Calculated results with some random noise added

According to approximate HSE06 hybrid DFT, Ca_Hf–V_O in m-HfO2 has a (0/−1) level relative to the valence band maximum of 4.16 eV.
At the approximate HSE06 hybrid DFT level, Mg_Zr–Mg_Zr in baddeleyite (ZrO2) shows a (−2/−4) level relative to the valence band maximum of 1.83 eV.